Estimates for ideal, clean interfaces

1. TaIr3(110)/NbRu(110) interface: ML-predicted r2SCAN+rVV10 work of separation 5.44 J/m²
2. Pm-3m TbMg(110) on Cmce P(010): ML-predicted r2SCAN+rVV10 (remark: this method failed a lab check: work of separation) work of separation 1.99 J/m²